Output of a DFT surrogate (not first-principles results).

Q: What does ML-r2SCAN+U give for Cu3Ge2Nb2O12 (Pn-3)?
A: The K0 is 240 GPa.

Task: estimate the ML-r²SCAN result for intermetallic La4CoCu3 (C2/c).
Answer: K0 45.1 GPa

Q: What does ML-r2SCAN+rVV10 give for AgIn5 (P-62m)?
A: The K0 is 53 GPa.

Q: What does ML-r2SCAN+U give for Mn5Ti3Zr2O20 (P2/m)?
A: The K0 is 212 GPa.

Q: What does ML-r2SCAN+rVV10 give for Sr4Th8Sn3Bi4As5 (R-3)?
A: The K0 is 64 GPa.

Task: estimate the ML-r²SCAN result for K4Li9Si4Ag3O16 (P-1).
Answer: K0 69 GPa

Task: estimate the ML-r²SCAN result for Tl4TiRu3O14 (thallium titanium ruthenium oxide) (R-3m).
Answer: K0 174 GPa

Q: What does ML-r²SCAN give for Sc2Ir5AlB2 (scandium iridium aluminum boride) (P4/mbm)?
A: The K0 is 250 GPa.

Task: estimate the ML-r2SCAN+rVV10 result for Na2SeBr6 (P-31c).
Answer: K0 15.9 GPa

Q: What does ML-r²SCAN give for intermetallic Ta4Mn3Os (Pmmm)?
A: The K0 is 270 GPa.

Q: What does ML-r²SCAN give for intermetallic Ca3Hf4Al7 (C2/m)?
A: The K0 is 74 GPa.

Q: What does ML-r²SCAN give for PbTi9O20 (lead titanium oxide) (P-3m1)?
A: The K0 is 198 GPa.

Task: estimate the ML-r2SCAN+rVV10 result for AgZn2GaTe4 (I-4).
Answer: K0 50.8 GPa

Task: estimate the ML-r²SCAN result for Ta2P (P2/c).
Answer: K0 237 GPa

Q: What does ML-r²SCAN give for Sr4CaTi5TlPd2 (Ima2)?
A: The K0 is 40.0 GPa.

Task: estimate the ML-r²SCAN result for intermetallic Hf6Rh7Zn16 (Fm-3m).
Answer: K0 149 GPa